Properties predicted by machine learning for known or invented materials (not simulated directly).

Al7ScCa4As8 (P-1), (01-1) surface, from the bulk band edges / ML-r²SCAN+rVV10 / E_vac − E_VBM: 3.76 eV
Mg3Ba2Ge4 (C2/m) / ML-DFT (r2SCAN) / ΔHf: -0.53 eV per atom
N dissolved in Mo at 600 K / ML-DFT (r2SCAN) / Gibbs energy of GB segregation: -2.15 eV
RbCdInBi2 (P2/m), (21-1) surface / ML-r²SCAN+rVV10 / surface energy σ: 0.37 J/m²
Fe10Ca7SrP2O28 (Cm) / ML-DFT (r2SCAN) / rigidity modulus: 61 GPa
PbTiO3/LaScO3 on Sr0.5Pb0.5Hf0.25Ti0.75O3(001) / an ML model of a dielectric-dependent hybrid+SOC (remark: this method failed a lab check) / Ev(PbTiO3) - Ev(LaScO3): 1.04 eV
SbAsTe2S (P3m1) / ML-HSE06, on the structure from r²SCAN+rVV10 / ε∞ (HSE06): 24.1
amorphous SiO2/HfO2 with an oxide layer of 50% Ta and 50% Ba / ML-DFT (r2SCAN) (remark: a learned potential made the glass; this method failed a lab check; the HfO2 is largely crystalline) / ΔVT: -0.800 V
Bi2Li2O2SeS (Pc) / ML-hybrid DFT (HSE06) / predicted energy gap: 1.94 eV
Au3Cu6Ge (C2/m), (22-3) surface / ML-DFT (r2SCAN) / workfunction: 4.86 eV
amorphous Al59Ta35W6 oxide / ML-DFT (r2SCAN) (remark: a learned potential made the glass) / static dielectric constant: 11.3
ThCoSi (P63/mmc) / ML-DFT (PBEsol) / electrical resistivity at 300 K: 51 μΩ cm
MnBiO4 (I41md), (110) surface / ML-DFT (r2SCAN) / workfunction: 6.22 eV
In0.125Al0.875As/AlAs (substrate: InAs(001)) / ML-HSE06+SOC (remark: this method failed a lab check) / Ec(AlAs) - Ec(In0.125Al0.875As): -0.07 eV
CrMgLaNOF9 (P-1) / ML-GW (G₀W₀@HSE06) / predicted energy gap: 7.28 eV
CdSeO4 (P3121) / ML-r²SCAN+rVV10 / predicted energy gap: 3.04 eV
Be3CaO4 (Pmn21) / ML-DFT (r2SCAN) / ΔHf: -2.94 eV per atom
Cu2HfIn (Fm-3m), (111) surface / ML-DFT-LDA / surface energy σ: 1.84 J/m²
Ca4Se3Br2 (Pbam) / ML-r²SCAN+rVV10 / rigidity modulus: 23.6 GPa
Y5Si2Mn3 (Pmmn) / ML-DFT (r2SCAN) / incompressibility: 63 GPa
Pd3Ga2 (I4/mmm), (103) surface / an ML model of the study of adsorption in HSE06 (starting from r²SCAN+rVV10's structures) / HSE06-calculated sulfur adsorption energy ΔE_S: -0.96 eV
lithium borocarbide (P63/mmc), temperature: 300 / ML-r²SCAN+rVV10 / mean κ_lat at 300 K with no phonon–isotope scattering (r2SCAN phonon BTE): 125 W/m-K
monolayer α-In2Se3 (octahedral In down) on Co(0001) / ML-r²SCAN+rVV10 / unrelaxed work of adhesion: 2.21 J/m²
Pb3Mn3TeO14V2 (Cmc21) / ML-r²SCAN+U / hole mass: 9.9 m_0
Pnma SnS(100) on I4/mmm Y2O2S(103) / ML-r²SCAN+rVV10 (remark: this method failed a lab check) / work of separation per unit area: 0.66 J/m²
tin(IV) selenite (P21/c), F_{O} / ML-DD-RSH-CAM (remark: further charges may be stable) / E(0/-1) - E_VBM: 4.88 eV
KBaBiTeO6 (Cmcm) / ML-hybrid DFT (HSE06) / predicted energy gap: 2.73 eV
glassy gallium-arsenic-antimony-selenium (40 at.% Ga, 9 at.% As, 13 at.% Sb and 38 at.% Se) / an ML model of a learned potential / dens.: 4.91 g/cm^3
IrSi/GaN (0001) Schottky contact / ML-r²SCAN with HSE06 band edges (remark: this method failed a lab check) / electron barrier height: 1.00 eV
CsB5C (P4mm), H_{i} / an ML model of the study of a defect (r²SCAN+rVV10, against HSE06's band edges) (remark: further charges may be stable) / E_f(defect) at EF = (EV + EC)/2 for the most favorable chemical potentials: 1.77 eV
Sn2Cu4Fe3 (C2/m) / ML-DFT (r2SCAN) / ΔHf: 0.10 eV per atom
amorphous SiO2/HfO2 interface modified by an oxide layer of 75 at.% Zr and 25 at.% La on a cation basis / ML-DFT (r2SCAN) (remark: a learned potential made the glass; this method failed a lab check; the HfO2 is largely crystalline) / ΔVT: -0.257 V